Y₂Mn₂O₃Se₂ (I4/mmm, tetragonal), at 300 K
functional: ML-DFT-r2SCAN
isotopically pure lattice thermal conductivity: 2.20 W/mK

Mn₆CrPdO₆F₁₁ (P4mm, tetragonal), at 300 K
functional: ML-r2SCAN+U
isotopically pure lattice thermal conductivity: 7.5 W/mK

Zr3TiSn4Te4O8 (P-1), at 300 K
functional: ML-DFT-r2SCAN
isotopically pure lattice thermal conductivity: 2.29 W/mK

Rb₄V₂CuSnTe₄Se₄ (C2/c, monoclinic), temperature: 300
functional: ML-DFT-r2SCAN
mean κ_lat at 300 K with no phonon–isotope scattering (r2SCAN phonon BTE): 0.34 W/mK

Ge3Pd2SeO9 (P-6m2), at 300 K
functional: ML-r2SCAN+U
isotopically pure lattice thermal conductivity: 12.4 W/mK

La₂MoO₆ (P2₁2₁2₁, orthorhombic), at 300 K
functional: ML-DFT-r2SCAN
isotopically pure lattice thermal conductivity: 1.67 W/mK

K₃GdY₂S₆ (R3̄m, rhombohedral), at 300 K
functional: ML-DFT-r2SCAN
isotopically pure lattice thermal conductivity: 3.8 W/mK

BSnTe3 (R-3), temperature: 300
functional: ML-r2SCAN+rVV10
mean κ_lat at 300 K with no phonon–isotope scattering (r2SCAN phonon BTE): 1.95 W/mK

Ca2Sn2Se3O (P63/mmc), at 300 K
functional: ML-DFT-r2SCAN
isotopically pure lattice thermal conductivity: 1.57 W/mK

AgCdInF₆ (P3̄1c, trigonal), at 300 K
functional: ML-r2SCAN+U
isotopically pure lattice thermal conductivity: 1.06 W/mK

SiOSe (P2₁/c, monoclinic), at 300 K
functional: ML-DFT-r2SCAN
isotopically pure lattice thermal conductivity: 2.40 W/mK

Mg3SnO6 (R-3), at 300 K
functional: ML-DFT-r2SCAN
isotopically pure lattice thermal conductivity: 6.3 W/mK